Properties predicted by machine learning for known or invented materials (not calculations).

Ba$_6$Zn$_5$In (#71) was studied in ML-r2SCAN, where its ΔE$_f$ equals -0.22 eV per atom.

Within ML-r2SCAN+rVV10 with HSE06 band edges, Rh(111) on YTaO4(010) (M′-fergusonite structure) is found to have an electron barrier height of 1.51 eV.

Within ML-r2SCAN with HSE06 band edges, a C dopant on a S site (C$_\text{S}$) in GeS$_2$ (#122) (remark: further charges may be stable) is found to have a (0/-) charge transition level above the VBM of 1.80 eV.

The (11-21) surface of BaPtNi4 (P-6m2) was studied in ML-r2SCAN, where its surface energy equals 1.23 J m-2.

Within ML-r2SCAN, the (001) face of TlCrIn$_2$O$_6$ (#12) is found to have a surface energy of 0.93 J m-2.

Cs2Li(NH2)3 (P42/m) was studied in ML-HSE06, where its clamped-ion dielectric permittivity ε(∞) equals 2.80.

Ga and Co on each other's sites in Co2Ga3 (P4132) (charge: 0) was studied in ML-r2SCAN, where its E$_f$ (close antisite pair) equals 1.57 eV.

Within ML-r2SCAN, Ba$_2$RhGa$_3$ (#194) is found to have a ΔE$_f$ of -0.50 eV per atom.

Within ML-r2SCAN+rVV10, bilayer NiGa2S4 (remark: this method failed a lab check) is found to have an interfacial work of separation of 0.271 J m-2.

Within ML-r2SCAN, a crystalline Ir$_3$WN$_4$ gate on a-HfSiO$_4$, with 4.5 O/nm² at the interface (remark: a learned potential made the glass; this method failed a lab check) is found to have an effective metal work function of 5.48 eV.

Within ML-HSE06, C$_4$H$_6$FeN$_6$O$_3$ (#14) is found to have a predicted energy gap of 3.06 eV.

A Li dopant on a Ca site (Li$_\text{Ca}$) in Ca$_2$TiSnSi$_2$O$_{10}$ (#2) was studied in ML-DD-RSH-CAM (remark: further charges may be stable), where its (+/0) charge transition level above the VBM equals 1.53 eV.

Within ML-r2SCAN+rVV10, Cs4SrCl6 (Cm) is found to have a shear modulus of 6.7 GPa.

Within ML-r2SCAN+rVV10 with HSE06 band edges, the NbC(100)/PtS$_2$ monolayer junction (remark: this method failed a lab check) is found to have an electron barrier height of 0.70 eV.

Sn(100) on top of orthorhombic perovskite-structured YAlO$_3$(001) was studied in ML-r2SCAN+rVV10 with HSE06 band edges, where its electron barrier height equals 3.44 eV.

The (310) face of Y$_3$Sc$_3$Si$_8$Ir$_8$ (#71) was studied in ML-r2SCAN, where its surface energy equals 1.86 J m-2.